Estimated by a model fitted to DFT

{"formula": "monoclinic Ga2O3", "case": "tellurium-lithium pair (Te_{O}–Li_{i})", "xc": "ML-HSE06", "remark": "shallow levels aren't counted", "(3+/+) thermodynamic transition level below the conduction band edge [eV]": 2.85}
{"formula": "cubic Sc2O3", "case": "beryllium-chromium pair (Be_{Sc}–Cr_{i})", "xc": "estimated HSE06", "remark": "shallow levels aren't counted", "(−/2−) thermodynamic transition level below the conduction band edge [eV]": 0.09}
{"formula": "rutile SnO2", "sg": "No. 136", "case": "sodium-phosphorus pair (Na_{Sn}–P_{Sn})", "xc": "surrogate HSE06", "remark": "shallow levels aren't counted", "(0/−) thermodynamic transition level below the conduction band edge [eV]": 1.76}
{"formula": "diamond cubic Si", "sg": "No. 227", "case": "tin on a lattice site neighboring vanadium in an interstitial position", "xc": "ML-predicted HSE06", "remark": "shallow levels aren't counted", "(2+/+) thermodynamic transition level below the conduction band edge [eV]": 0.74}
{"formula": "Si2N2O", "sg": "No. 36", "case": "rhenium-vacancy pair (Re_{Si}–Vac_{N})", "xc": "surrogate HSE06", "remark": "shallow levels aren't counted", "(+/0) thermodynamic transition level below the conduction band edge [eV]": 4.24}
{"formula": "wurtzite AlN", "sg": "P63mc", "case": "As on Al's site next to interstitial Al", "xc": "ML-predicted HSE06", "remark": "shallow levels aren't counted", "(−/2−) thermodynamic transition level below the conduction band edge [eV]": 0.12}
{"formula": "quartz (SiO2)", "sg": "No. 154", "case": "sulfur-carbon pair (S_{O}–C_{i})", "xc": "ML-HSE06", "remark": "shallow levels aren't counted", "(+/0) thermodynamic transition level below the conduction band edge [eV]": 4.46}
{"formula": "zircon-type ZrSiO4", "case": "manganese-vacancy pair (Mn_{Zr}–Vac_{Zr})", "xc": "estimated HSE06", "remark": "shallow levels aren't counted", "(2−/3−) thermodynamic transition level below the conduction band edge [eV]": 4.43}
{"formula": "4H-SiC", "case": "carbon-chromium pair (C_{Si}–Cr_{C})", "xc": "ML-predicted HSE06", "remark": "shallow levels aren't counted", "(+/0) thermodynamic transition level below the conduction band edge [eV]": 1.61}
{"formula": "HfO2", "sg": "No. 29", "case": "copper-nickel pair (Cu_{i}–Ni_{i})", "xc": "ML-predicted HSE06", "remark": "shallow levels aren't counted", "(6+/5+) thermodynamic transition level below the conduction band edge [eV]": 5.49}
{"formula": "β-Si3N4", "sg": "P63/m", "case": "I on N's site next to S on N's site", "xc": "estimated HSE06", "remark": "shallow levels aren't counted", "(−/3−) thermodynamic transition level below the conduction band edge [eV]": 0.26}
{"formula": "InGaZnO4", "sg": "No. 10", "case": "arsenic-tin pair (As_{In}–Sn_{Ga}), ordered mixed crystal", "xc": "surrogate HSE06", "remark": "shallow levels aren't counted", "(3+/+) thermodynamic transition level below the conduction band edge [eV]": 0.8}